Estimated by a model fitted to DFT

When a Mg2Sn (110)/CdO (100) junction is calculated with surrogate r2SCAN+rVV10, the work of separation W_sep is 1.44 J/m^2. When Fm-3m SnTe(100) on I41/amd ThSiO4(110) is calculated with surrogate r2SCAN+rVV10, the work of separation W_sep is 0.56 J/m^2. We ran surrogate r2SCAN+rVV10 on a PdTe2 (0001)/Ti2AlC (0001) junction and found that its work of separation W_sep is 3.12 J/m^2. We ran surrogate r2SCAN+rVV10 on Na(110) on Nb2O5(110) (B-type pentoxide structure) (remark: this method failed a lab check: a work of adhesion's change between two substrates) and found that its work of separation W_sep is 1.41 J/m^2. When a Cr3C2 (001)/MoP2 (111) junction is calculated with surrogate r2SCAN+rVV10, the work of separation W_sep is 3.83 J/m^2. When a NdZn (100)/Rb2SnCl6 (100) junction is calculated with surrogate r2SCAN+rVV10 (remark: this method failed a lab check: work of separation), the work of separation W_sep is 0.6 J/m^2. We ran surrogate r2SCAN+rVV10 on an Au (111)/LiNbO2 (0001) junction (remark: this method failed a lab check: work of separation) and found that its work of separation W_sep is 1.14 J/m^2. We ran surrogate r2SCAN+rVV10 on a ZrIr3 (100)/ZrCoBi (100) junction (remark: this method failed a lab check: work of separation) and found that its work of separation W_sep is 3.94 J/m^2. When a BaAg5 (11-21)/Ti2O3 (01-12) junction is calculated with surrogate r2SCAN+rVV10, the work of separation W_sep is 1.15 J/m^2. When a CaAl4O7 (100)/GdVO4 (110) junction is calculated with surrogate r2SCAN+rVV10, the work of separation W_sep is 1.32 J/m^2. When a HoRh (110)/Ti6O (10-10) junction is calculated with surrogate r2SCAN+rVV10, the work of separation W_sep is 3.39 J/m^2. When a ScPt (110)/BiInO3 (100) junction is calculated with surrogate r2SCAN+rVV10 (remark: this method failed a lab check: work of separation), the work of separation W_sep is 2.43 J/m^2. We ran surrogate r2SCAN+rVV10 on a hexagonal ZnS (0001)A [4H polytype]/SnSe2 (0001) junction and found that its work of separation W_sep is 0.23 J/m^2. When a NiSi3P4 (100)/Ca3VN3 (100) junction is calculated with surrogate r2SCAN+rVV10, the work of separation W_sep is 1.57 J/m^2. When a BaNb4O6 (100)/Pt3Si (10-1) junction is calculated with surrogate r2SCAN+rVV10, the work of separation W_sep is 3.13 J/m^2. We ran surrogate r2SCAN+rVV10 on a Nb5Se4 (100)/BaTe2 (112) junction (remark: this method failed a lab check: work of separation) and found that its work of separation W_sep is 0.67 J/m^2. When a cubic La (100)/LaCuO3 (01-12) junction is calculated with surrogate r2SCAN+rVV10, the work of separation W_sep is 7 J/m^2. When R-3m RbTmS2(10-11) on Im-3 IrSb3(110) is calculated with surrogate r2SCAN+rVV10, the work of separation W_sep is 1 J/m^2. We ran surrogate r2SCAN+rVV10 on Immm V3B4(110) on Cmc21 Ag2GeS3(110) (remark: this method failed a lab check: work of separation) and found that its work of separation W_sep is 2.14 J/m^2. When Ibam SiSe2(010) on P21/c As2Se3(010) is calculated with surrogate r2SCAN+rVV10, the work of separation W_sep is 0.22 J/m^2. We ran surrogate r2SCAN+rVV10 on a FePt (101)/BaSnO3 (110) junction (remark: this method failed a lab check: work of separation) and found that its work of separation W_sep is 1.72 J/m^2. When a LaB6 (111)/hexagonal MoTe2 (0001) junction is calculated with surrogate r2SCAN+rVV10 (remark: this method failed a lab check: work of separation), the work of separation W_sep is 0.46 J/m^2. We ran surrogate r2SCAN+rVV10 on a TiRu (111)/TiSi (001) junction and found that its work of separation W_sep is 3.8 J/m^2. When a CoCr2O4 (100)/PbSe (110) junction is calculated with surrogate r2SCAN+rVV10, the work of separation W_sep is 1.1 J/m^2. When a BaO2H2 (001)/TeO2 (110) junction is calculated with surrogate r2SCAN+rVV10, the work of separation W_sep is 1.03 J/m^2. We ran surrogate r2SCAN+rVV10 on Im-3m Na(110) on Cmcm Zr3AlN(001) and found that its work of separation W_sep is 1.09 J/m^2. When Re (0001) deposited on IrO2 (101) (rutile type) is calculated with surrogate r2SCAN+rVV10 (remark: this method has passed no lab check, and failed one on pairs that react), the work of separation W_sep is 3.98 J/m^2. We ran surrogate r2SCAN+rVV10 on a TiAl (110)/Te (10-10) junction (remark: this method failed a lab check: work of separation) and found that its work of separation W_sep is 2.22 J/m^2. When P6/mmm TaB2(10-11) on Pm-3m HoHg(110) is calculated with surrogate r2SCAN+rVV10, the work of separation W_sep is 2.51 J/m^2. When C2/m TaTe2(20-1) on Fm-3m NaI(100) is calculated with surrogate r2SCAN+rVV10 (remark: this method failed a lab check: work of separation), the work of separation W_sep is 0.22 J/m^2. We ran surrogate r2SCAN+rVV10 on a Ta2C (0001)/Sm2O2S (0001) junction (remark: this method failed a lab check: work of separation) and found that its work of separation W_sep is 2.7 J/m^2. We ran surrogate r2SCAN+rVV10 on an Al (100)/Cu2CdSiTe4 (103) junction (remark: this method failed a lab check: work of separation) and found that its work of separation W_sep is 0.83 J/m^2.